Estimated by a model fitted to DFT

* cubic TiN (100) on top of rhombohedral NaLuS<sub>2</sub> (10-14): surrogate r2SCAN+rVV10 (remark: this method failed a lab check: work of separation) work of separation per unit area 0.68 J m⁻²
* cubic HoHg (111) on top of hexagonal MgB<sub>2</sub> (10-11): surrogate r2SCAN+rVV10 work of separation per unit area 2.27 J m⁻²
* orthorhombic Ba<sub>2</sub>ZnBi<sub>2</sub> (110) on top of tetragonal Ga<sub>2</sub>Te<sub>5</sub> (100): surrogate r2SCAN+rVV10 work of separation per unit area 0.84 J m⁻²
* Pm-3m Ni3Si(100) on Fd-3m NdMg2(110): surrogate r2SCAN+rVV10 work of separation per unit area 3.36 J m⁻²
* tetragonal Hf<sub>2</sub>Si (211) on top of cubic KBr (100): surrogate r2SCAN+rVV10 (remark: this method failed a lab check: work of separation) work of separation per unit area 0.54 J m⁻²
* orthorhombic CoGe<sub>2</sub> (110) on top of trigonal CaZn<sub>2</sub>As<sub>2</sub> (10-11): surrogate r2SCAN+rVV10 (remark: this method failed a lab check: work of separation) work of separation per unit area 1.19 J m⁻²
* Cmcm FeAl6(100) on C2/m BaBiO3(010): surrogate r2SCAN+rVV10 (remark: this method failed a lab check: work of separation) work of separation per unit area 3.22 J m⁻²
* cubic ScRh<sub>3</sub> (110) on top of tetragonal BaTiO<sub>3</sub> (110): surrogate r2SCAN+rVV10 (remark: this method failed a lab check: work of separation) work of separation per unit area 1.87 J m⁻²
* cubic CaF<sub>2</sub> (110) on top of orthorhombic GdAlO<sub>3</sub> (100): surrogate r2SCAN+rVV10 work of separation per unit area 1.67 J m⁻²
* tetragonal NbIr (110) on top of tetragonal WB (112): surrogate r2SCAN+rVV10 work of separation per unit area 5.11 J m⁻²
* C2/c Pd5B2(100) on Pm-3m ScPd3(111): surrogate r2SCAN+rVV10 work of separation per unit area 3.31 J m⁻²
* P-3m1 PtTe2(0001) on Fm-3m Cs2TeBr6(111): surrogate r2SCAN+rVV10 (remark: this method failed a lab check: work of separation) work of separation per unit area 0.27 J m⁻²
* tetragonal Ta<sub>2</sub>Ni (101) on top of hexagonal Zn (0001): surrogate r2SCAN+rVV10 work of separation per unit area 3.49 J m⁻²
* tetragonal CuAl<sub>2</sub> (211) on top of hexagonal C (0001): surrogate r2SCAN+rVV10 work of separation per unit area 0.31 J m⁻²
* hexagonal NiSb (10-10) on top of tetragonal PdS (101): surrogate r2SCAN+rVV10 (remark: this method failed a lab check: work of separation) work of separation per unit area 1.39 J m⁻²
* trigonal PbSb<sub>2</sub>O<sub>6</sub> (11-20) on top of cubic LaAlO<sub>3</sub> (110): surrogate r2SCAN+rVV10 work of separation per unit area 2.4 J m⁻²
* Pm-3m TmIn3(110) on Pm-3m Fe4N(110): surrogate r2SCAN+rVV10 work of separation per unit area 2.81 J m⁻²
* Mo(110) on LiGaO2(010) (β-NaFeO2 structure): surrogate r2SCAN+rVV10 (remark: this method failed a lab check: a work of adhesion's change between two substrates) interface separation energy 2.14 J m⁻²
* Ga (010) bonded to S-ended 211 MAX-type Ti<sub>2</sub>SC (0001): surrogate r2SCAN+rVV10 (remark: this method has passed no lab check, and failed one on pairs that react) interface separation energy 1.42 J m⁻²
* tetragonal BaHCl (001) on top of tetragonal GeO<sub>2</sub> (100): surrogate r2SCAN+rVV10 work of separation per unit area 0.56 J m⁻²
* La (001) bonded to BaO-ended cubic perovskite-type BaTiO<sub>3</sub> (001): surrogate r2SCAN+rVV10 (remark: this method failed a lab check: a work of adhesion's change between two substrates) interface separation energy 1.04 J m⁻²
* I4/mmm VNi3(101) on Pnma GeSe(001): surrogate r2SCAN+rVV10 (remark: this method failed a lab check: work of separation) work of separation per unit area 2.82 J m⁻²
* Pm-3m YAg(110) on Ima2 Ca2Al2O5(010): surrogate r2SCAN+rVV10 (remark: this method failed a lab check: work of separation) work of separation per unit area 2.12 J m⁻²
* cubic Li (100) on top of cubic Gd<sub>2</sub>Ti<sub>2</sub>O<sub>7</sub> (110): surrogate r2SCAN+rVV10 (remark: this method failed a lab check: work of separation) work of separation per unit area 1.08 J m⁻²